Ca3BrCl5 in #65, temperature: 300
functional: ML-r2SCAN+rVV10
r2SCAN-BTE orientationally averaged lattice thermal conductivity at 300 K in the isotopically pure limit: 1.9 W/(m K)

Li6MgGeS5 in #6, at 300 K
functional: ML-r2SCAN
k_L (no isotope scattering): 2.0 W/(m K)